| Crystal | Symmetry | Theory | ΔEf with SOC [eV/atom] |
|---|---|---|---|
| Rh2Tl3Cl8 | P-1 | ML-r2SCAN+U+rVV10 | -0.94 |
| NiBi2O6 | Pnnm | ML-r2SCAN+U | -0.95 |
| Ba3VPu2O9 | Cm | ML-r2SCAN+U | -3.23 |
| Y2Te3 | R3 | ML-r2SCAN+rVV10 | -1.63 |